Machine-learning estimates, not calculations

At the ML-predicted r2SCAN+rVV10 level, Im-3m W(100) on P-1 Ca2V2O7(101) (remark: this method failed a lab check: work of separation) shows an ideal work of separation of 2.09 J m⁻².
At the ML-predicted r2SCAN+rVV10 level, hexagonal MgB2 (0001) grown on orthorhombic K2PtS2 (011) (remark: this method failed a lab check: work of separation) shows an ideal work of separation of 0.74 J m⁻².